| Crystal | Method | Remark | Unrelaxed work of separation [J/m²] |
|---|---|---|---|
| film of crystalline Pd3Ir on a-ZrO2 | ML-DFT (r2SCAN) | a learned potential made the glass | 1.29 |